Neural-network predictions for possibly hypothetical materials.

Task: estimate the ML-r²SCAN result for the (102) surface of BaWN3 in P21/c.
Answer: ionization energy 3.61 eV

Task: estimate the ML-r²SCAN result for the InTlP₂ (110) surface in I4̄2d.
Answer: ionization energy 5.20 eV

Q: What does ML-r2SCAN+rVV10 give for the Cd₄ZnSe₅ (001) surface in I4̄m2?
A: The ionization energy is 5.78 eV.

Task: estimate the ML-r2SCAN+rVV10 result for the Sr₃(GaO₃)As (101̄2) surface in P6₃/mmc.
Answer: ionization energy 2.38 eV

Task: estimate the ML-r²SCAN result for the Be₂ZnGe₃As₆ (001) surface in P1̄.
Answer: ionization energy 5.18 eV

Q: What does ML-r²SCAN give for the LuHf₂CeN₅ (130) surface in Cmc2₁?
A: The ionization energy is 3.65 eV.

Task: estimate the ML-r²SCAN result for the (10-1) surface of YTa3O9 in P21/m.
Answer: ionization energy 6.62 eV

Q: What does ML-r2SCAN+rVV10 give for the (112̄2) surface plane of GeS₂ (germanium disulfide) in P3̄m1?
A: The ionization energy is 6.36 eV.

Task: estimate the ML-r²SCAN result for the Sm₃TaO₇ (011) surface in C222₁ (remark: 4f levels left out).
Answer: ionization energy 6.22 eV

Q: What does ML-r2SCAN+rVV10 give for the SrCa₂Sb₂ (001) surface in Pnma?
A: The ionization energy is 3.40 eV.

Task: estimate the ML-r²SCAN result for the LuLi₃Se₃ (0001) surface in R3̄.
Answer: ionization energy 4.78 eV

Q: What does ML-r²SCAN give for the (001) surface of LiPaUO6 in C2/c?
A: The ionization energy is 6.68 eV.

Task: estimate the ML-r2SCAN+D4 result for the (310) surface of YPSe3 in Pnn2.
Answer: ionization energy 5.48 eV

Task: estimate the ML-r²SCAN result for the (010) surface of Cs3As7Hf3S15 in Cm.
Answer: ionization energy 4.75 eV

Task: estimate the ML-r²SCAN result for the C₁₀H₂N₄O₈Pb₃ (101̄) surface in C2/c.
Answer: ionization energy 6.16 eV

Q: What does ML-r²SCAN give for the NaSrF₃ (100) surface in Pm3̄m?
A: The ionization energy is 6.97 eV.